Machine-learning estimates for real and hypothetical materials:

formula	space group	functional	energy difference between the first and second conduction bands [eV]
Mg4BeSe5	P3m1	ML-r2SCAN+rVV10	0.55
MgPd(VO4)2	P-3, no. 147	ML-r2SCAN	0.05
K3In3Hg2SeCl14	I4/mmm	ML-r2SCAN+rVV10	0.64
Cs2Rb3NiAs2	R-3m, no. 166	ML-r2SCAN+rVV10	0.42
La6Ti4Ge2S7O14	P-1, no. 2	ML-r2SCAN	0.09
K2LiCuH4	P-1, no. 2	ML-r2SCAN	0.39
Na4Ag2IBr2F3	P21/c, no. 14	ML-r2SCAN	1.65
PbAtCl4	I4/mcm, no. 140	ML-r2SCAN+rVV10	0.09
K2Rb3RuSb2	R-3m, no. 166	ML-r2SCAN+rVV10	0.38
MgMo2O7	P-1, no. 2	ML-r2SCAN	0.04
Ba2TeO2(PO4)2	C2/m	ML-r2SCAN	1.13
LiMg3H6Br6O	Cc, no. 9	ML-r2SCAN+rVV10	0.65
ArCs2Si2Se8	C2, no. 5	ML-r2SCAN+rVV10	0.26
CsRbNaH3	P21/m	ML-r2SCAN+rVV10	0.38
Tb2MgS4	Pnma	ML-r2SCAN	0.06
C4H14F5InN2	Ibam, no. 72	ML-r2SCAN+rVV10	0.78
Ca3MgTe4	R-3m	ML-r2SCAN	0.55
PLiF4	C2/c, no. 15	ML-r2SCAN	0.02
AcPtF7	P21/c	ML-r2SCAN	0.00
Cs6WTe4	P63mc	ML-r2SCAN+rVV10	0.04
Se2S3O5F10	Ibam, no. 72	ML-r2SCAN	0.00
NaK6TaO6	R-3m, no. 166	ML-r2SCAN	1.40
BaSn3Te4	I4/mmm, no. 139	ML-r2SCAN+rVV10	0.00
Ac2ZnZrO6	R-3, no. 148	ML-r2SCAN	0.16
Cs3Ag3As2	R-3m, no. 166	ML-r2SCAN	0.33
La2O2(O2)	C2/m, no. 12	ML-r2SCAN	0.72
C2H9S9Se	P-1, no. 2	ML-r2SCAN+rVV10	0.09
SrCdBr4	I41/a, no. 88	ML-r2SCAN+rVV10	1.13
Hg2VO3(AsO4)	Cm, no. 8	ML-r2SCAN	0.93
Ag2MgSiTe4	I-4, no. 82	ML-r2SCAN	0.51
Fr2KLuF6	P21/c, no. 14	ML-r2SCAN+rVV10	1.28
SrPr2Sn3O10	Cmcm, no. 63	ML-r2SCAN	1.17